Machine-learning estimates, not calculations

compound; functional; remark; work of separation [J/m²]
MgTe (11-20) covered by Bi2Se3O10 (100); estimated r2SCAN+rVV10; -; 0.53
PtIn2 (110) covered by Cu3Au (111); estimated r2SCAN+rVV10; -; 2.28
R3m KNO3(11-20) on R-3m NaRhO2(10-14); estimated r2SCAN+rVV10; -; 0.79
Pt (111) covered by Nb3Au (100); estimated r2SCAN+rVV10; -; 5.14
CuPd(110) on LiAlO2(100) (γ-LiAlO2 structure); estimated r2SCAN+rVV10; this method failed a lab check: a work of adhesion's change between two substrates; 0.76
TiAl3 (101) covered by AuSn (10-10); estimated r2SCAN+rVV10; -; 2.4
P63/mmc Ru(10-11) on I4/mmm Ba4As2O(101); estimated r2SCAN+rVV10; this method failed a lab check: work of separation; 1.92
Ga2AsP (001) [zincblende (100)] covered by ThRh3 (100); estimated r2SCAN+rVV10; this method failed a lab check: work of separation; 3.89
SrNb2O6 (010) covered by Cu3Au (110); estimated r2SCAN+rVV10; this method failed a lab check: work of separation; 1.02
Ni3P (100) covered by FeRh (100); estimated r2SCAN+rVV10; -; 4.53
W2C (101) covered by Dy (0001); estimated r2SCAN+rVV10; -; 4.25
NdB3O6 (10-1) covered by Ni3Ge (100); estimated r2SCAN+rVV10; this method failed a lab check: work of separation; 1.17
Nb2AlC (0001) covered by ScGe2 (010); estimated r2SCAN+rVV10; -; 4.6
Hf (0001) deposited on NaF (001); estimated r2SCAN+rVV10; this method failed a lab check: a work of adhesion's change between two substrates; 0.57
Ca (110) covered by YPt3 (110); estimated r2SCAN+rVV10; -; 4.12
LaPb3 (111) covered by Pt2Si3 (0001); estimated r2SCAN+rVV10; -; 1.71
BaSiO3 (001) covered by Dy (10-10); estimated r2SCAN+rVV10; this method failed a lab check: work of separation; 1.23
Zn2PN3 (100) covered by monoclinic MoO2 (10-1); estimated r2SCAN+rVV10; this method failed a lab check: work of separation; 0.76
P63/mmc Ta4AlC3(0001) on Im-3m Ta(111); estimated r2SCAN+rVV10; -; 4.33
PrBr3 (11-20) covered by Bi (01-12); estimated r2SCAN+rVV10; this method failed a lab check: work of separation; 0.2
VP (10-10) covered by ThN (111); estimated r2SCAN+rVV10; -; 2.89
Ta2O5 (100) covered by BaI2 (101); estimated r2SCAN+rVV10; -; 0.48
NiAl (110) covered by Ti3AlN (110); estimated r2SCAN+rVV10; -; 3.89
SnO2 (100) covered by Ag (110); estimated r2SCAN+rVV10; this method failed a lab check: work of separation; 1.05